Surrogate-model predictions

osmium(0001)–rutile-structured germanium dioxide (101) interface by surrogate r2SCAN+rVV10 (remark: this method failed a lab check: a work of adhesion's change between two substrates) → work of separation 1.91 J/m²
Fm-3m AgCl(100) on P4/nmm CaHCl(001) by surrogate r2SCAN+rVV10 → work of separation 0.56 J/m²
ZrPtGe(100) deposited on tantalum disilicide (10-10) by surrogate r2SCAN+rVV10 → work of separation 4 J/m²
titanium disilicide (010) (Cmcm) deposited on AlInP2(001) [zincblende (100)] by surrogate r2SCAN+rVV10 (remark: this method failed a lab check: work of separation) → work of separation 1.85 J/m²
indium(001) deposited on lanthanum tristannide (110) by surrogate r2SCAN+rVV10 → work of separation 1.22 J/m²
magnesium hydride (101) deposited on potassium oxide (111) by surrogate r2SCAN+rVV10 → work of separation 0.27 J/m²
manganese aluminum (001) deposited on nickel monoaluminide (110) by surrogate r2SCAN+rVV10 → work of separation 3.51 J/m²
CuAu(101) on La2O3(0001) (A-type sesquioxide structure) by surrogate r2SCAN+rVV10 (remark: this method failed a lab check: a work of adhesion's change between two substrates) → work of separation 0.82 J/m²
trigonal germanium dioxide (10-10) deposited on zinc aluminate (111) by surrogate r2SCAN+rVV10 → work of separation 2.68 J/m²
ruthenium(10-10) deposited on boron suboxide (01-12) by surrogate r2SCAN+rVV10 (remark: this method failed a lab check: work of separation) → work of separation 3.68 J/m²
Hf5Ge3(0001) deposited on yttrium tetraboride (100) by surrogate r2SCAN+rVV10 → work of separation 3.92 J/m²
I41/a SrMoO4(001) on I41/a AgTcO4(001) by surrogate r2SCAN+rVV10 → work of separation 0.96 J/m²